# Approximate values from a learned model for known or invented materials

compound; space group; functional; Abbe number
LuNbCd2In2SiO11; Fm-3m; ML-r2SCAN shifted to the HSE06 gap; 29
YAgI4; Cmmm; ML-r2SCAN shifted to the HSE06 gap; 14
CaIn2HfO6; R3; ML-r2SCAN shifted to the HSE06 gap; 34
Ca11Si4O18Se; I4/mmm; ML-r2SCAN shifted to the HSE06 gap; 38
BrH4Cu(HSeO3)2Cl; Pnma; ML-r2SCAN shifted to the HSE06 gap; 34
ordered RbSr0.5Ca0.5I3; P21/c; ML-r2SCAN+rVV10 shifted to the HSE06 gap; 26
RbAlBr4; Cmcm; ML-r2SCAN+rVV10 shifted to the HSE06 gap; 40
Tl2CoGaF7; Imma; ML-r2SCAN+U shifted to the HSE06 gap; 39
Sr4BiZr2SbO12; R3; ML-r2SCAN with independent particles and HSE06's gap; 28
Ag2CdP2S6; C2/c; ML-r2SCAN+rVV10 shifted to the HSE06 gap; 15
C3H7Br2NO2Pb; P21/c; ML-r2SCAN+rVV10 shifted to the HSE06 gap; 16
BaY2GeN4; Cmcm; ML-r2SCAN shifted to the HSE06 gap; 14
C7H5O2N3; P-1; ML-r2SCAN+rVV10 shifted to the HSE06 gap; 14
CaSi6N8; C2/c; ML-r2SCAN shifted to the HSE06 gap; 37
RbTeRhCl6; P312; ML-r2SCAN+rVV10 shifted to the HSE06 gap; 11
Lu2O2Se (lutetium oxyselenide); P-3m1; ML-r2SCAN shifted to the HSE06 gap; 24
BaGaH5; Pmn21; ML-r2SCAN with independent particles and HSE06's gap; 22
BaAl2SiS6; P1; ML-r2SCAN with independent particles and HSE06's gap; 24
NaCoTaO4; P4122; ML-r2SCAN+U shifted to the HSE06 gap; 31
Sr2PtGeO6; Fm-3m; ML-r2SCAN shifted to the HSE06 gap; 14
LiH16RuC9NO11; P21/c; ML-r2SCAN+rVV10 shifted to the HSE06 gap; 16
KCd2IO6; R3; ML-r2SCAN shifted to the HSE06 gap; 28
SiPO3N; P1; ML-r2SCAN+U shifted to the HSE06 gap; 71
MgNiP2S7; P-1; ML-r2SCAN+U shifted to the HSE06 gap; 12
Cs2LiAg3F12; R-3; ML-r2SCAN shifted to the HSE06 gap; 19
Cs3NbH8; P63mc; ML-r2SCAN shifted to the HSE06 gap; 20
Na2Mo3Se3O16; C2; ML-r2SCAN shifted to the HSE06 gap; 20
KCuAlF6; Pnma; ML-r2SCAN shifted to the HSE06 gap; 80
C12Br7CuF5N; P-1; ML-r2SCAN+rVV10 shifted to the HSE06 gap; 18
Ra2VCdF10; P2/c; ML-r2SCAN+U shifted to the HSE06 gap; 57
MnSe2O5; C2/c; ML-r2SCAN+U shifted to the HSE06 gap; 25
Fr2RbSr2F7; I4/mmm; ML-r2SCAN shifted to the HSE06 gap; 82